Values estimated by a neural network for real and hypothetical materials

With ML-r²SCAN+rVV10 with HSE06 band edges, we obtain for Rb vacancy in Rb4Pr2(P2Se6)3 in Fmm2 (remark: further charges may be stable; 4f levels left out) a (0/-) CTL above the VBM of 0.55 eV.